Properties predicted by machine learning for real and hypothetical materials

[ML-r²SCAN] amorphous As57Sb12In10S21 (remark: a learned potential made the glass): total dielectric constant (electronic + ionic) = 21.9